Machine-learning estimates, not calculations

| crystal | symmetry | system | method | result |
|---|---|---|---|---|
| rutile tin(IV) oxide | P4₂/mnm | Y(Sn)-Si(Sn) pair | ML-predicted HSE06 hybrid DFT | pair binding energy (positive means attraction) for E_F at the VBM 0.69 eV |
| α-quartz silicon(IV) oxide | - | Beᵢ-As(Si) pair | ML-predicted HSE06 hybrid DFT | pair binding energy (positive means attraction) for As(Si)′ + Beᵢ•• -> (As(Si)–Beᵢ)• 4.23 eV |
| monoclinic HfZrO₄ (hafnium zirconate) | Pc | Feᵢ-C(Zr) pair, ordered alloy structure | ML-estimated HSE06 hybrid DFT | pair binding energy (positive means attraction) for C(Zr)× + Feᵢ••• -> (C(Zr)–Feᵢ)••• 1.94 eV |
| alpha-Al2O3 | R-3c | La on Al's site next to interstitial Be | ML-predicted HSE06 hybrid DFT | pair binding energy (positive means attraction) for neutral defects 0.36 eV |
| zinc-blende gallium monoarsenide | F4̄3m | Ga(As)-Al(Ga) pair | ML-predicted HSE06 hybrid DFT | pair binding energy (positive means attraction) for neutral defects 0.23 eV |
| 4H-carborundum | - | Ti(Si)-Cl(C) pair | ML-HSE06 hybrid DFT | pair binding energy (positive means attraction) for Cl(C)′ + Ti(Si)× -> (Cl(C)–Ti(Si))′ 1.51 eV |
| 3C-gallium monophosphide | - | Hᵢ-Ti(Ga) pair | estimated HSE06 hybrid DFT | pair binding energy (positive means attraction) for E_F at midgap 0.71 eV |
| C | Fd-3m | As on C's site next to interstitial K | estimated HSE06 hybrid DFT | pair binding energy (positive means attraction) for As(C)• + Kᵢ• -> (As(C)–Kᵢ)•• -1.36 eV |
| zinc-blende SiGe | - | Sb(Si)-N(Si) pair, ordered alloy structure | ML-estimated HSE06 hybrid DFT | pair binding energy (positive means attraction) for N(Si)′ + Sb(Si)• -> (N(Si)–Sb(Si))× 0.64 eV |
| HfSiO4 | I41/amd | Te on O's site next to interstitial Hf | ML-HSE06 hybrid DFT | pair binding energy (positive means attraction) for Te(O)••• + Hfᵢ•••• -> (Te(O)–Hfᵢ)••••••• -2.31 eV |
| monoclinic zirconium(IV) oxide | P2₁/c | Cuᵢ-Ge(Zr) pair | ML-HSE06 hybrid DFT | pair binding energy (positive means attraction) for Ge(Zr)′′ + Cuᵢ• -> (Ge(Zr)–Cuᵢ)′ 1.06 eV |
| orthorhombic Si₂N₂O (disilicon dinitride oxide) | Cmc2₁ | Ti(Si)-Sn(Si) pair | ML-predicted HSE06 hybrid DFT | pair binding energy (positive means attraction) for neutral defects 0.11 eV |
| 2H-moly disulfide | P6₃/mmc | Fᵢ-Lu(Mo) pair | ML-HSE06 hybrid DFT | pair binding energy (positive means attraction) for neutral defects 0.38 eV |
| wurtzite AlN | P63mc | As on N's site next to S on N's site | ML-predicted HSE06 hybrid DFT | pair binding energy (positive means attraction) for As(N)•• + S(N)• -> (As(N)–S(N))••• -0.57 eV |
| monoclinic gallium sesquioxide | - | Na(Ga)-F(O) pair | ML-estimated HSE06 hybrid DFT | pair binding energy (positive means attraction) for neutral defects 4.35 eV |
| diamond-cubic germanium | - | Cl(Ge)-Al(Ge) pair | ML-HSE06 hybrid DFT | pair binding energy (positive means attraction) for Al(Ge)′ + Cl(Ge)•• -> (Al(Ge)–Cl(Ge))• 1.35 eV |